Machine-learning estimates, not calculations

Q: What does surrogate DFT-HSE06 give for In on Al's site next to Mo on Al's site in θ-Al2O3 (C2/m) (remark: shallow levels aren't counted)?
A: The trap level E$_t$ − E$_v$ (1-/2-) is 6.47 eV.

Task: estimate the estimated DFT-HSE06 result for P on O's site next to interstitial N in alpha-quartz SiO2 (P3221) (remark: shallow levels aren't counted).
Answer: acceptor ionization energy (0/1-) 5.8 eV